compound  symmetry  functional  density of states at the Fermi level [per eV per atom]
orthorhombic BaPd$_2$Al  Pnma  ML-r²SCAN  0.430